Surrogate-model predictions

rutile tin dioxide (space group P42/mnm), interstitial iodine (I(i)) diffusion, charge state +1 | ML-predicted DFT (r2SCAN) | migration barrier 0.62 eV
polar orthorhombic hafnium oxide (space group Pca21), interstitial chromium (Cr(i)) diffusion, charge state +2 | ML-DFT (r2SCAN) | migration barrier 2.66 eV
m-zirconia, yttrium incorporated on the zirconium sublattice next to phosphorus incorporated on the zirconium sublattice (Y(Zr)–P(Zr)) | surrogate hybrid DFT (HSE06) (remark: shallow levels aren't counted) | charge-state transition level (2+/1+) referenced to the VBM 0.23 eV
diamond cubic silicon (space group Fd-3m), substitutional zinc next to substitutional gold (Zn(Si)–Au(Si)) | estimated hybrid DFT (HSE06) | E_bind for neutral pair from neutral constituents (positive = bound) 1.68 eV
4H-silicon carbide (space group P63mc), interstitial nitrogen atom next to boron incorporated on the silicon sublattice (N(i)–B(Si)) | estimated hybrid DFT (HSE06) (remark: shallow levels aren't counted) | charge-state transition level (2+/1+) referenced to the VBM 0.27 eV
zinc-blende GaAs (space group F-43m), B on Ga's site next to Mo on Ga's site | estimated hybrid DFT (HSE06) | E_bind for B(Ga)× + Mo(Ga)• → (B(Ga)–Mo(Ga))• (positive = bound) 0.05 eV
MgO (space group Fm-3m), Pt migration by the interstitial mechanism, rock-salt, charge 0 | ML-predicted DFT (r2SCAN) | migration barrier 0.87 eV
h-BN (space group P63/mmc), As on B's site next to Lu on B's site | ML-estimated hybrid DFT (HSE06) (remark: shallow levels aren't counted) | charge-state transition level (0/1-) referenced to the VBM 4.86 eV
alpha-quartz SiO2 (space group P3221), Fe on Si's site next to a vacancy of O | estimated hybrid DFT (HSE06) | E_bind for Fe(Si)× + V(O)•• → (Fe(Si)–V(O))•• (positive = bound) 1.48 eV
HZO (space group Pc), interstitial nitrogen atom next to lithium incorporated on the zirconium sublattice (N(i)–Li(Zr)), ordered alloy phase | estimated hybrid DFT (HSE06) | E_bind for neutral pair from neutral constituents (positive = bound) 4.6 eV
C (space group Fd-3m), Cr on C's site next to Si on C's site | ML-estimated hybrid DFT (HSE06) (remark: shallow levels aren't counted) | charge-state transition level (0/1-) referenced to the VBM 4.54 eV
2H-molybdenum disulfide (space group P63/mmc), interstitial chromium atom next to fluorine incorporated on the sulfur sublattice (Cr(i)–F(S)) | ML-estimated hybrid DFT (HSE06) | E_bind for F(S)× + Cr(i)× → (F(S)–Cr(i))× (positive = bound) 1.07 eV
InGaZnO4 (space group P2/m), Lu on Ga's site next to Ti on Ga's site, an ordered alloy | ML-predicted hybrid DFT (HSE06) | E_bind for neutral pair from neutral constituents (positive = bound) 0.13 eV
zinc-blende SiGe, antimony incorporated on the silicon sublattice next to nitrogen incorporated on the silicon sublattice (Sb(Si)–N(Si)), ordered alloy phase | estimated hybrid DFT (HSE06) (remark: shallow levels aren't counted) | charge-state transition level (1+/0) referenced to the VBM 0.33 eV
2H-aluminum nitride, interstitial nickel atom next to a nitrogen-site vacancy (Ni(i)–V(N)) | ML-predicted hybrid DFT (HSE06) (remark: shallow levels aren't counted) | charge-state transition level (0/1-) referenced to the VBM 4.36 eV
beta-silicon nitride, phosphorus incorporated on the nitrogen sublattice next to hafnium incorporated on the silicon sublattice (P(N)–Hf(Si)) | ML-estimated hybrid DFT (HSE06) | E_bind for Hf(Si)′′ + P(N)× → (Hf(Si)–P(N))′′ (positive = bound) 0.67 eV
α-quartz GeO2 (space group P3121), Mo on Ge's site next to P on Ge's site | surrogate hybrid DFT (HSE06) | E_bind for Mo(Ge)• + P(Ge)• → (Mo(Ge)–P(Ge))•• (positive = bound) -0.34 eV
cuprite cuprous oxide (space group Pn-3m), interstitial boron (B(i)) diffusion, charge state +1 | estimated DFT (r2SCAN) | migration barrier 0.94 eV
BAs (space group F-43m), Ni migration by the interstitial mechanism, zinc-blende, charge +2 | ML-hybrid DFT (HSE06) | migration barrier 1.75 eV
wurtzite GaN (space group P63mc), Sc on Ga's site next to interstitial Cu | surrogate hybrid DFT (HSE06) | E_bind for n-type limit, E_F = E_c (positive = bound) 0.45 eV
bixbyite In2O3 (space group Ia-3), Be on In's site next to Zn on In's site | ML-predicted hybrid DFT (HSE06) (remark: shallow levels aren't counted) | charge-state transition level (1-/2-) referenced to the VBM 1.73 eV
diamond-cubic germanium, interstitial nickel atom next to an interstitial beryllium atom (Ni(i)–Be(i)) | ML-predicted hybrid DFT (HSE06) (remark: shallow levels aren't counted) | charge-state transition level (1+/0) referenced to the VBM 0.11 eV
β-gallium oxide, nitrogen incorporated on the oxygen sublattice next to carbon incorporated on the oxygen sublattice (N(O)–C(O)) | ML-predicted hybrid DFT (HSE06) | E_bind for n-type limit, E_F = E_c (positive = bound) 0.42 eV
θ-Al2O3 (space group C2/m), Ge on Al's site next to Hf on Al's site | ML-predicted hybrid DFT (HSE06) (remark: shallow levels aren't counted) | charge-state transition level (0/1-) referenced to the VBM 5.89 eV